According to ML-r2SCAN+rVV10, BaLiN (No. 131) has a shear modulus of 18.6 GPa.
At the ML-r2SCAN level, NbPt₂Sr₂ (No. 127) shows a shear modulus of 30.9 GPa.
According to ML-r2SCAN, Ge₃MoW₂ (No. 123) has a shear modulus of 118 GPa.
At the ML-r2SCAN+rVV10 level, TiW2Se2Te4 (R3m) shows a shear modulus of 27.3 GPa.
According to ML-r2SCAN, RhPd2Al (Cmmm) has a shear modulus of 71 GPa.
At the ML-r2SCAN level, Co₃Mn₃Sb₂ (No. 187) shows a shear modulus of 45.0 GPa.
According to ML-r2SCAN, Al₇Ca₂Ga₇Sr₄ (No. 5) has a shear modulus of 36.2 GPa.
At the ML-r2SCAN level, AgGeSbSe₃ (No. 8) shows a shear modulus of 14.0 GPa.